# ML estimates for possibly hypothetical materials

crystal  theory  remark  predicted Tauc optical gap [eV]
amorphous silicon boron tellurium oxide (B/(Si+B+Te) = 0.19, Te/(Si+B+Te) = 0.09)  ML-r2SCAN with HSE06's shift  a learned potential made the glass; this method failed a lab check  5.33